Please note that all values here are machine-learned estimates of the indicated method's results, not actual calculations or measurements. Some random noise has been added.

Result for O at an interstitial site at the plane of contact between Rh and Ge (110) (remark: an idealized interface), ML-estimated r²SCAN level, interface segregation energy (lowest-energy interface site minus semiconductor bulk site): about -0.34 eV.
Note that the ML-estimated r²SCAN segregation energy (dopant energy at the best interface site minus that inside the semiconductor) for a single Ru interstitial at the interface of TaGe2 on Ge (111) (remark: an idealized interface) is -3.1 eV.
For the relaxed separation work for Bi (0001) on WO3 (001) (monoclinic tungsten trioxide structure) with an amount of S equivalent to 2.17 ML where the two meet (remark: this method failed a lab check: a work of adhesion's change between two substrates), the ML-estimated r2SCAN+rVV10 value is about 0.2 J m⁻².
Evaluating the complex binding energy (neutral defects, energy cost of separating the pair) for the complex formed by a Pd-for-Ga substitution and a Si-for-Ga substitution (Pd<sub>Ga</sub>–Si<sub>Ga</sub>) in GaSb with ML-estimated HSE06 gives about 0.6 eV.
System: the Ba–Ge complex (Ba_Ca–Ge_Ca) in fluorite CaF2; functional: ML-estimated HSE06; binding energy of the complex (energy cost of separating the pair) for neutral defects: 0.9 eV.
We consider the W (bcc)/SiGe (001) interface with B occupying one Si site (remark: an idealized interface), for which the ML-estimated r²SCAN segregation energy (best interface site versus semiconductor bulk, negative values favour pile-up) is -1.0 eV.
In the case of a single Al interstitial added to the P4V complex in diamond cubic Si (Fd-3m) (remark: all defects neutral), the interstitial-to-cluster binding energy from ML-estimated HSE06 is about 4.3 eV.
ML-estimated HSE06 puts the pairing energy (positive = bound) for neutral defects for a Ge–Cr defect pair (Ge_{Si}–Cr_{i}) in 4H-SiC at 0.6 eV.
